Machine-learning estimates, not calculations

[ML-HSE06] 4H-SiC, complex of substitutional S on the Si site and vanadium at an interstitial site (remark: shallow levels aren't counted): (0/+1) charge transition level above the VBM = 2.33 eV
[surrogate HSE06] alpha-Al2O3 (R-3c), Fe on Al's site next to interstitial H (remark: shallow levels aren't counted): (0/+1) charge transition level above the VBM = 3.22 eV
[surrogate HSE06] cubic In2O3, complex of substitutional S on the O site and substitutional Ta on the In site (remark: shallow levels aren't counted): (+4/+8) charge transition level above the VBM = 0.35 eV
[ML-HSE06] alpha-quartz SiO2, complex of substitutional Lu on the Si site and C at an interstitial site (remark: shallow levels aren't counted): (-3/-1) charge transition level above the VBM = 6.48 eV
[surrogate HSE06] periclase (MgO), complex of substitutional P on the O site and Cu at an interstitial site (remark: shallow levels aren't counted): (-2/0) charge transition level above the VBM = 6.22 eV
[ML-HSE06] hexagonal BN, complex of substitutional Li on the B site and the N vacancy (remark: shallow levels aren't counted): (-1/0) charge transition level above the VBM = 1.73 eV
[estimated HSE06] ZnTe (No. 216), complex of substitutional Al on the Zn site and substitutional Ni on the Zn site (remark: shallow levels aren't counted): (-1/0) charge transition level above the VBM = 1.51 eV
[ML-predicted HSE06] alpha-quartz GeO2 (P3121), Y on Ge's site next to interstitial C (remark: shallow levels aren't counted): (0/+1) charge transition level above the VBM = 3.97 eV